A machine-learned model estimated all of the following values to approximate the stated functional; they are not calculations or measurements. Some random noise has been added.

Checked the ML-predicted r2SCAN best-site segregation energy for HfSn on Si(001) with an extra tungsten atom between lattice sites at the interface (remark: an idealized interface) and got -2.89 eV.
When the RuAl(110)/Mo<sub>2</sub>C(111) interface after the addition of oxygen impurities at 1.1e15 cm⁻² (remark: not checked against measurements) is treated with ML-predicted r2SCAN, the relaxed work of adhesion is 1.5 J/m^2.
ML-predicted HSE06 binding energy (positive if they attract) (between neutral defects) for the Hf_i-Ru_i complex in Si (silicon): 1.12 eV.
In ML-predicted r2SCAN, the interface segregation energy associated with Ga on Si(001) with one boron atom in an interstitial position at the interface (remark: an idealized interface) is about -3.2 eV.
System: the Ba_Ge–Sc_Ge complex in zinc-blende SiGe (F-43m, cubic, ordered alloy structure); functional: ML-predicted HSE06; binding energy E_b (neutral defects, > 0 is attractive): about 1.6 eV.
Q: What is the ML-predicted HSE06 full dissociation energy (cost of separating the cluster into a vacancy and individual dopants, all neutral) for a vacancy whose nearest neighbours include two Zn and one Si in diamond-cubic Ge (Fd-3m)? A: 1.9 eV.
For the interface segregation energy for gold at an interstitial site at the junction of LaGa<sub>2</sub> and Si(001) (remark: an idealized interface), the ML-predicted r2SCAN value is -2.78 eV.
The interfacial work of separation for the Pt(111)-on-Pt-terminated PtCoO<sub>2</sub>(0001) interface carrying 12.5 fluorine atoms per square nanometre (remark: this method has passed no lab check, and failed one on pairs that react), according to ML-predicted r2SCAN+rVV10, is 2.0 J/m^2.
For the trapping energy (energy released when the neutral cluster binds one more neutral interstitial) of the vanadium interstitial attached to a vacancy with four Bi on neighbouring lattice sites in diamond cubic silicon, ML-predicted HSE06 yields 1.0 eV.
Evaluating the minimum segregation energy (interface minus semiconductor interior, at the most favourable site) for the a-Sc<sub>0.6</sub>La<sub>0.4</sub>O<sub>1.5</sub>/Si(001) interface with the Ni_i defect (remark: an idealized interface; a learned potential made the glass) with ML-predicted r2SCAN gives 0.2 eV.
System: the beryllium-palladium pair (Be$_{\mathrm{Ga}}$–Pd$_{\mathrm{i}}$) in GaSb-I; functional: ML-predicted HSE06; complex binding energy for neutral defects (positive = bound): 1.3 eV.
The short answer is that the ML-predicted r2SCAN interfacial dopant segregation energy for an interstitial silver atom at the interface of AuCu (relaxed from COD 9004223) on Ge(001) (remark: an idealized interface) is -1.5 eV.
